the AlAs/GaAs0.5P0.5 interface grown on GaAs(001) was studied in ML-HSE06 + SOC (remark: this method failed a lab check), where its valence-band offset (AlAs minus GaAs0.5P0.5) equals -0.4 eV.